Learned estimates of DFT results for possibly hypothetical materials (not first-principles results)

We ran ML-r2SCAN on amorphous Fe0.76Zr0.09Al0.07B0.08 (remark: a learned potential made the glass) and found that its dens. is 7.07 g/cc.